ML estimates for possibly hypothetical materials:

Pb(111) on C-terminated WC(0001) (tungsten carbide type) / ML-r2SCAN+rVV10 (remark: this method failed a lab check) / work of adhesion (lesser of the work of separation and twice the metal surface energy): 0.95 J/m²
hexagonal BaTiHf3O9 in P-6c2 / ML-r2SCAN meta-GGA / highest thickness-shear piezoelectric coupling K²: 0.4 %